{"compound": "monolayer MoSi2N4 on a Pt (110) electrode", "method": "ML-r2SCAN+rVV10", "unrelaxed interfacial cleavage energy [J m⁻²]": 0.72}
{"compound": "Hf2GaN", "space_group": "R-3m", "method": "ML-r2SCAN meta-GGA", "Drude plasma energy ħΩ_p [eV]": 4.60}
{"compound": "Rh4Ga3In9O24", "space_group": "R3", "system": "hydrogen in an interstitial position (H(i))", "method": "ML-r2SCAN with HSE06 band edges", "remark": "further charges may be stable", "(0/+1) donor level above the valence band [eV]": 2.41}
{"compound": "Fe40Ge5As6Au4", "space_group": "I4mm", "system": "(110) face", "method": "ML-r2SCAN meta-GGA", "work function Φ [eV]": 4.44}
{"compound": "amorphous Ge–As–Te (39 at.% Ge, 29 at.% As and 32 at.% Te)", "method": "ML-r2SCAN with HSE06's shift", "remark": "a learned potential made the glass; this method failed a lab check", "predicted Tauc bandgap Eg [eV]": 0.43}
{"compound": "TiAl3 (101) [I4/mmm] on SrN2O6 (100) [Pa-3], fit 2", "method": "ML-r2SCAN+rVV10", "remark": "this method failed a lab check", "ideal work of separation (W_sep) [J m⁻²]": 3.93}
{"compound": "Mg2Be4AlGa3N8", "space_group": "P-1", "method": "ML-r2SCAN meta-GGA", "formation energy [eV/atom]": -0.95}
{"compound": "amorphous lanthanum zinc oxide (Zn/(La+Zn) = 0.08)", "method": "ML-r2SCAN+rVV10", "remark": "a learned potential made the glass", "ρ [g/cm³]": 6.19}